Output of a DFT surrogate (not simulated directly)

ML-HSE06 + SOC gives the In₀.₁₂₅Ga₀.₈₇₅As/GaAs₀.₁₂₅P₀.₆₂₅Sb₀.₂₅ heterojunction, strained to GaAs (001) (remark: this method failed a lab check) a hole barrier from the first layer into the second of -0.03 eV. ML-HSE06 + SOC gives the AlP₀.₄₃₇₅Sb₀.₅₆₂₅/In₀.₆₈₇₅Ga₀.₃₁₂₅P heterojunction, strained to InP (001) (remark: this method failed a lab check) a hole barrier from the first layer into the second of 0.28 eV. ML-HSE06 + SOC gives the AlAs₀.₈₇₅P₀.₁₂₅/In₀.₃₇₅Ga₀.₆₂₅As₀.₂₅P₀.₇₅ heterojunction, strained to GaP (001) (remark: this method failed a lab check) a hole barrier from the first layer into the second of -0.33 eV. ML-HSE06 + SOC predicts that the In₀.₅₆₂₅Al₀.₄₃₇₅As₀.₃₁₂₅Sb₀.₆₈₇₅/In₀.₆₈₇₅Ga₀.₃₁₂₅As heterojunction, strained to GaAs (110) (remark: this method failed a lab check) has a hole barrier from the first layer into the second of 0.63 eV. ML-HSE06 + SOC gives the In₀.₃₁₂₅Ga₀.₆₈₇₅As/GaAs heterojunction, strained to InP (001) (remark: this method failed a lab check) a hole barrier from the first layer into the second of -0.10 eV. ML-HSE06 + SOC predicts that the Zn₀.₀₆₂₅Cd₀.₉₃₇₅Se/In₀.₈₇₅Ga₀.₁₂₅P heterojunction, strained to ZnSe₀.₉₃₇₅Te₀.₀₆₂₅ (110) (remark: this method failed a lab check) has a hole barrier from the first layer into the second of -0.24 eV. ML-HSE06 + SOC gives the Hg₀.₆₈₇₅Mg₀.₃₁₂₅Se/ZnTe heterojunction, strained to CdS₀.₁₂₅Se₀.₈₇₅ (110) (remark: this method failed a lab check) a hole barrier from the first layer into the second of -0.53 eV. ML-HSE06 + SOC gives the Zn₀.₀₆₂₅Cd₀.₉₃₇₅Te/Cd₀.₇₅Mg₀.₂₅Te heterojunction, strained to CdTe (001) (remark: this method failed a lab check) a hole barrier from the first layer into the second of 0.16 eV. ML-HSE06 + SOC gives ZnSe/GaSb on Zn0.875Cd0.125Se(001) (remark: this method failed a lab check) a hole barrier from the first layer into the second of -1.93 eV. ML-HSE06 + SOC predicts that In0.25Al0.1875Ga0.5625As/GaAs0.8125P0.1875 on GaAs(001) (remark: this method failed a lab check) has a hole barrier from the first layer into the second of 0.05 eV. ML-HSE06 + SOC predicts that the Al₀.₈₇₅Ga₀.₁₂₅P₀.₆₈₇₅Sb₀.₃₁₂₅/GaP heterojunction, strained to GaAs (110) (remark: this method failed a lab check) has a hole barrier from the first layer into the second of 0.16 eV. ML-HSE06 + SOC gives the In₀.₁₂₅Al₀.₄₃₇₅Ga₀.₄₃₇₅P₀.₈₇₅Sb₀.₁₂₅/MgS heterojunction, strained to ZnSe (001) (remark: this method failed a lab check) a hole barrier from the first layer into the second of 2.34 eV. ML-HSE06 + SOC gives the In₀.₅₆₂₅Ga₀.₄₃₇₅As₀.₈₇₅P₀.₁₂₅/Hg₀.₄₃₇₅Cd₀.₅₆₂₅S heterojunction, strained to In₀.₁₂₅Ga₀.₈₇₅As (001) (remark: this method failed a lab check) a hole barrier from the first layer into the second of 0.97 eV. ML-HSE06 + SOC gives In0.125Al0.0625Ga0.8125As/Al0.25Ga0.75As on InP(001) (remark: this method failed a lab check) a hole barrier from the first layer into the second of 0.07 eV. ML-HSE06 + SOC predicts that the InP/Zn₀.₉₃₇₅Mg₀.₀₆₂₅S₀.₃₁₂₅Se₀.₆₈₇₅ heterojunction, strained to InP (001) (remark: this method failed a lab check) has a hole barrier from the first layer into the second of 0.36 eV. ML-HSE06 + SOC gives the GaAs₀.₅Sb₀.₅/In₀.₅Ga₀.₅As₀.₅₆₂₅Sb₀.₄₃₇₅ heterojunction, strained to InP (001) (remark: this method failed a lab check) a hole barrier from the first layer into the second of -0.13 eV. ML-HSE06 + SOC predicts that the In₀.₃₇₅Ga₀.₆₂₅As/Al₀.₈₁₂₅Ga₀.₁₈₇₅P heterojunction, strained to GaAs (110) (remark: this method failed a lab check) has a hole barrier from the first layer into the second of 1.00 eV. ML-HSE06 + SOC predicts that the InP/In₀.₉₃₇₅Ga₀.₀₆₂₅P₀.₉₃₇₅Sb₀.₀₆₂₅ heterojunction, strained to InP (110) (remark: this method failed a lab check) has a hole barrier from the first layer into the second of -0.19 eV. ML-HSE06 + SOC predicts that the Ge₀.₈₇₅Sn₀.₁₂₅/Si₀.₅Ge₀.₅ heterojunction, strained to GaAs (001) (remark: this method failed a lab check) has a hole barrier from the first layer into the second of 0.61 eV. ML-HSE06 + SOC gives the GaP/Hg₀.₁₂₅Zn₀.₃₁₂₅Mg₀.₅₆₂₅S₀.₁₂₅Se₀.₈₇₅ heterojunction, strained to InP (001) (remark: this method failed a lab check) a hole barrier from the first layer into the second of 1.06 eV. ML-HSE06 + SOC gives In0.0625Al0.875Ga0.0625N/Al0.125Ga0.875N on GaN(0001) (remark: this method failed a lab check) a hole barrier from the first layer into the second of -0.41 eV. ML-HSE06 + SOC predicts that the GaP/Al₀.₉₃₇₅Ga₀.₀₆₂₅As₀.₈₁₂₅P₀.₁₈₇₅ heterojunction, strained to GaAs₀.₄₃₇₅P₀.₅₆₂₅ (001) (remark: this method failed a lab check) has a hole barrier from the first layer into the second of 0.13 eV. ML-HSE06 + SOC predicts that the Si₀.₂₈₁₂₅Ge₀.₇₁₈₇₅/Si₀.₈₁₂₅Ge₀.₁₈₇₅ heterojunction, strained to GaAs (110) (remark: this method failed a lab check) has a hole barrier from the first layer into the second of 0.30 eV. ML-HSE06 + SOC gives the In₀.₉₃₇₅Ga₀.₀₆₂₅As₀.₅₆₂₅Sb₀.₄₃₇₅/Al₀.₃₁₂₅Ga₀.₆₈₇₅As₀.₄₃₇₅Sb₀.₅₆₂₅ heterojunction, strained to GaSb (001) (remark: this method failed a lab check) a hole barrier from the first layer into the second of 0.07 eV.